Properties predicted by machine learning for possibly hypothetical materials (not calculations):

ML-DFT (r2SCAN) gives La2TeMoO8 in P1, No. 1 (calculated at 300 K) a κ_lat without phonon-isotope scattering of 1.77 W m-1 K-1.